Estimates, from a fitted model

# ML-estimated band gap energy [eV]; ML-estimated enthalpy of formation [eV/atom]; ML-estimated rigidity [GPa]; ML-estimated room-temperature thermal conductivity [W/m·K]; ML-estimated modulus of elasticity [GPa]
Zn0.31Mg0.69Ga2O4 | 5.0 -2.4 90 8.5 228
Tl2Te3Se4 | 0.8 -0.15 11 0.493 28.6
CuGa0.4In0.6Te2 | 1.1 -0.34 22 3.50 57
Cs4Hg0.8Ca0.2S4HO0.5 | 2.2 -1.1 7.1 0.388 18.4
CuScGeSe4 | 1.0 -0.9 22 1.29 57
BiCuSeCl2 | 1.2 -0.69 17 0.82 44.6
Hg2Fe2H2Se2O11 | 2.5 -1.0 22 1.69 59
V2K3PSe11 | 1.3 -0.73 8 0.74 21.2
Na0.85H0.15TbO2 | 5.2 -3.1 53 2.47 130
Mg1.5Zn7Cd0.5Cl18 | 5.8 -1.5 9 1.22 23.6
SHIO4 | 3.1 -1.0 10 1.56 24.8
GaTa0.2Nb0.8O4 | 4.2 -2.7 75 2.28 208
BaRb0.08Cs3.92As2 | 1.0 -0.67 6.7 0.384 17.3
Al3Se4 | 3.0 -1.1 20 2.00 51
R-3m CoSr0.97Ca0.03O2 | 2.1 -2.2 46 2.90 119
CsKP2Se8 | 2.3 -0.56 7.1 0.67 18.0
Hg3PS4Br | 2.6 -0.35 14 0.471 36.4
LiFe1.1Mn0.9O4 | 1.6 -2.0 59 4.75 150
Rb2SeI6 | 1.3 -0.72 5.8 0.458 15.0
Mn0.87Zn0.13Ga2Se4 | 2.5 -0.79 22 2.63 55
Rb2PtC4N4Cl2 | 3.9 -0.39 7.0 1.29 17.5
Ti0.94Sn0.06O2 | 3.2 -3.2 100 5.6 253
P-3m1 Ba1.724H2.447Cl0.2Br0.8 | 3.1 -1.2 19 1.70 46.1
In0.6Ga0.4P | 1.8 -0.42 40 14.1 101
SbRuS | 1.0 -0.47 90 10.4 219
R-3m PbSn0.4Bi1.6Te4 | 0.19 -0.27 19 0.70 47.9
Ge0.4Si2.6N4 | 5.1 -1.1 130 26.4 325
Al0.95B0.05N | 6.0 -1.6 130 25.8 325
P2S5 | 3.1 -0.24 8 3.58 21.1
I-4 Zn0.06Ga2Fe0.94S4 | 2.3 -0.8 27 3.64 69
SnCsP | 1.0 -0.46 14 1.35 36.9
P42/mbc TiO1.92Si0.08 | 1.0 -3.3 70 2.98 189